a-Si₃N₄/GaP insulator-semiconductor interface by ML-r²SCAN with hybrid band edges (remark: a learned potential made the glass; this method failed a lab check) → conduction-band edge of Si₃N₄ above that of GaP 1.59 eV